These calculated values have been blurred a little, so none is exact

compound	symmetry	case	method	result
Hf0.5Zr0.5O2 in hafnia's polar orthorhombic form, with Hf and Zr in alternate (001) planes	-	C on O's site next to Y on Hf's site	approximate HSE06	transition level below conduction band (-1/-2) 1.82 eV
4H-carborundum	-	vanadium incorporated on the Si sublattice next to a native C interstitial	approximate DFT-HSE06	charge-state transition level (2+/+) under the CBM 1.96 eV
wurtzite GaN	P63mc	cadmium substituting for gallium beside a calcium atom occupying a gallium site	approximate HSE06	transition level below conduction band (+1/0) 3.25 eV